Surrogate-model predictions

1. cubic ZnTe, extra, interstitial Be atom next to an extra, interstitial Cl atom: ML-predicted HSE06 charge-neutral pair binding energy 1.21 eV
2. sinoite (Si2N2O), substitutional B on the Si sublattice next to Ca substituting for Si: ML-HSE06 (remark: shallow levels aren't counted) transition level above valence band (-1/-2) 2.48 eV
3. alpha-quartz SiO2 (P3221), O_Si-S_O complex: ML-predicted HSE06 (remark: shallow levels aren't counted) (-1/-2) level measured from the valence band maximum 5.79 eV
4. litharge-type SnO, first-neighbour pair formed by Al occupying one Sn site and Si occupying one Sn site: ML-estimated HSE06 binding energy of the -1 complex 0.04 eV
5. zinc-blende GaAs (F-43m), substitutional Ti on the Ga site directly beside a single Hf atom replacing Ga: surrogate HSE06 defect-pair binding energy for Hf_Ga(+1) + Ti_Ga(0) → Hf_Ga–Ti_Ga(+1) 0.06 eV
6. 4H-SiC, complex of substitutional Cl on the C sublattice and N replacing a Si atom: ML-estimated HSE06 (remark: shallow levels aren't counted) +2/+1 level relative to the VBM 2.19 eV
7. anatase TiO2 (I41/amd), Mo on Ti's site next to interstitial H: ML-estimated HSE06 pair binding energy at total charge +3 -0.15 eV
8. ZnO (P63mc), C interstitial with charge -2, wurtzite: surrogate r2SCAN activation energy for migration 1.44 eV